Surrogate-model predictions

crystal; symmetry; case; method; migration barrier [eV]
SiC; F-43m; diffusion of the Re_C-V_C complex, 3C, net charge 0; ML-r2SCAN; 4.33